Output of a DFT surrogate for materials that may not exist (not calculations):

Ca₃InTe₄Tl (space group P3m1, #156) / ML-r2SCAN+rVV10, without spin-orbit coupling, over all directions / mean electron mass 0.40 m_e
Cl₆GaTl (space group P2₁2₁2, #18) / ML-r2SCAN+rVV10 / mean electron mass 0.86 m_e
Y18TiAl6Ni4Ge3O48 (space group P-1) / ML-DFT (r2SCAN) / mean electron mass 14.6 m_e
NaBaP (space group C2/m) / ML-r2SCAN+rVV10 / mean electron mass 0.51 m_e
indium oxyhydroxide (space group Pmn2₁, #31) / ML-DFT (r2SCAN) / mean electron mass 0.261 m_e
Cl₁₃Hg₃SZr₃ (space group P6₃/m, #176) / ML-r2SCAN+rVV10 / mean electron mass 4.6 m_e
Be₂GeP₄Sn (space group P-4m2, #115) / ML-DFT (r2SCAN) / mean electron mass 0.32 m_e
Ge₂K₄PbSe₆ (space group C2, #5) / ML-DFT (r2SCAN) / mean electron mass 0.74 m_e
Er₃O₂₄SSe₃TlY₄ (space group P312, #149) / ML-r2SCAN+rVV10 / mean electron mass 0.95 m_e
Se₃SnZr (space group Pnma, #62) / ML-DFT (r2SCAN) / mean electron mass 0.79 m_e
CoNiO₆Te (space group P4₂nm, #102) / ML-r2SCAN+U / mean electron mass 2.75 m_e
F₁₆NiP₁₂Se₈ (space group P1, #1) / ML-r2SCAN+rVV10 / mean electron mass 4.6 m_e